Cu₁₂SiSnTe₆Se₄ (I4mm) by ML-r2SCAN+rVV10 -> elastic constant (C33) 94 GPa
LiV₂Al₄ (I4/mmm) by ML-r2SCAN -> elastic constant (C33) 187 GPa